Estimated by a model fitted to DFT

Q: What does ML-predicted r2SCAN+rVV10 give for NiB(110) grown on V3Ge(110)?
A: The work of separation W_sep is 5.18 J/m².

Q: What does ML-predicted r2SCAN+rVV10 give for MoP2(010) grown on CaAl4O7(110) (remark: this method failed a lab check: work of separation)?
A: The work of separation W_sep is 1.16 J/m².

Task: estimate the ML-predicted r2SCAN+rVV10 result for I4/mmm Pt2Si(100) on Fm-3m AgCl(100) (remark: this method failed a lab check: work of separation).
Answer: work of separation W_sep 1.26 J/m²

Task: estimate the ML-predicted r2SCAN+rVV10 result for ThIr5(0001) grown on Au(111).
Answer: work of separation W_sep 3.22 J/m²

Q: What does ML-predicted r2SCAN+rVV10 give for ZrB2(10-11) grown on MgH2(110) (remark: this method failed a lab check: work of separation)?
A: The work of separation W_sep is 1.6 J/m².

Q: What does ML-predicted r2SCAN+rVV10 give for Im-3m K(111) on R-3m RbPrSe2(0001) (remark: this method failed a lab check: work of separation)?
A: The work of separation W_sep is 0.41 J/m².

Task: estimate the ML-predicted r2SCAN+rVV10 result for Cmcm HfSi2(010) on Cmcm ScGe(010).
Answer: work of separation W_sep 2.31 J/m²

Task: estimate the ML-predicted r2SCAN+rVV10 result for Nb3Sn(110) grown on VH2(111).
Answer: work of separation W_sep 3.35 J/m²